Estimates, from a fitted model

Columns: ML-estimated electron affinity [eV]; ML-estimated band gap [electronvolts]; ML-estimated room-temperature thermal conductivity [W/(m K)]; ML-estimated atomic volume [Å³]
cerium magnesium arsenide (CeMg6As5) is 3.48, 1.0, 3.10, 22.9
Ta22O54 is 5.08, 4.2, 4.97, 11.95
SnH10Br4CN2 is 3.17, 2.8, 0.97, 15.11
Ge1.7O2Zn0.3 is 3.16, 2.9, 2.05, 15.31
K0.05Ba0.95Cu2GeSe4 is 3.68, 1.9, 0.76, 25.0
strontium lithium sulfide (Sr2Li2S3) is 1.38, 4.0, 2.75, 22.0
intermetallic CsPd is 1.46, 1.7, 1.94, 35.5
selenium(VI) fluoride is 4.50, 6.8, 1.47, 14.77
BaFe2GeSe4 is 3.77, 0.77, 0.89, 25.0
Sn2SbS1.6Se0.4I3 is 3.98, 1.6, 0.471, 33.1
hexagonal MoS1.96Se0.04 (P63/mmc, No. 194) is 4.32, 1.8, 67, 17.73
Rb3Zr2As5Se18 is 3.61, 1.5, 0.64, 29.0
Si0.73Ge0.3Se2 is 4.01, 2.3, 1.95, 27.2
CH6NSnCl2.7Br0.3 is 3.37, 3.1, 0.86, 15.12